Machine-learning estimates for real and hypothetical materials.

Q: What does ML-r²SCAN+rVV10 shifted to the HSE06 gap give for BiTl3Se6 [P21/m]?
A: The long-wavelength refractive index is 3.84.